Surrogate-model predictions

estimated r²SCAN+rVV10 predicts that a cubic V3Si (100)/tetragonal TiAl3 (101) junction has a work of separation per unit area of 3.92 J/m2.